| formula | space group | functional | estimated VBM–CBM gap [eV] |
|---|---|---|---|
| InB$_{31}$N$_{32}$ | Imm2, #44 | ML-HSE06+D3 | 4.7 |